cubic AgBr(100) on top of trigonal La$_{2}$O$_{3}$(0001), fit 2 by ML-r2SCAN+rVV10 (remark: this method failed a lab check) => work of separation 0.66 J/m2
Fm-3m NbN(100) on Im-3m Cr(110) by ML-r2SCAN+rVV10 (remark: this method failed a lab check) => work of separation 3.17 J/m2
orthorhombic BiTi$_{8}$O$_{7}$(010) on top of cubic ZnSe$_{2}$(100) by ML-r2SCAN+rVV10 (remark: this method failed a lab check) => work of separation 1.68 J/m2
bct In(001) on top of wolframite-type InNbO$_{4}$(110) by ML-r2SCAN+rVV10 (remark: this method failed a lab check) => work of separation 0.76 J/m2
cubic TiC(100) on top of orthorhombic Si$_{2}$N$_{2}$O(110) by ML-r2SCAN+rVV10 (remark: this method failed a lab check) => work of separation 1.59 J/m2
vacancy-ordered double perovskite Cs$_{2}$ZrCl$_{6}$(110) on top of bcc Cr(100) by ML-r2SCAN+rVV10 (remark: this method failed a lab check) => work of separation 0.66 J/m2
cubic Ca$_{3}$SnO(110) on top of CaF2-type UN$_{2}$(110) by ML-r2SCAN+rVV10 (remark: this method failed a lab check) => work of separation 1.75 J/m2
Ibam Ti6Ge5(010) on P42/mnm SnO2(100), fit 3 by ML-r2SCAN+rVV10 (remark: this method failed a lab check) => work of separation 3.20 J/m2
cubic SrS(100) on top of cubic CuI(100), fit 2 by ML-r2SCAN+rVV10 (remark: this method failed a lab check) => work of separation 0.66 J/m2
body-centered cubic Ta(100) on top of kesterite-type Cu$_{2}$ZnSnS$_{4}$(100) by ML-r2SCAN+rVV10 (remark: this method failed a lab check) => work of separation 3.79 J/m2
B1 HoN(100) on top of cubic Bi$_{4}$Si$_{3}$O$_{12}$(100) by ML-r2SCAN+rVV10 (remark: this method failed a lab check) => work of separation 1.08 J/m2
triclinic Ca$_{2}$V$_{2}$O$_{7}$(101) on top of hexagonal GaN(10$\bar{1}$0) by ML-r2SCAN+rVV10 (remark: this method failed a lab check) => work of separation 1.05 J/m2
A15 W(100) on top of rhombohedral AlF$_{3}$(01$\bar{1}$2) by ML-r2SCAN+rVV10 (remark: this method failed a lab check) => work of separation 0.99 J/m2
orthorhombic Ba$_{2}$ZnSb$_{2}$(010) on top of orthorhombic BaB$_{2}$Se$_{6}$(001) by ML-r2SCAN+rVV10 (remark: this method failed a lab check) => work of separation 0.45 J/m2
I-42d SiO2(110) on R-3m MgCN2(01-12) by ML-r2SCAN+rVV10 (remark: this method failed a lab check) => work of separation 1.61 J/m2
L12 TmIn$_{3}$(100) on top of sodalite-type Ca$_{4}$Al$_{6}$O$_{13}$(100) by ML-r2SCAN+rVV10 (remark: this method failed a lab check) => work of separation 1.07 J/m2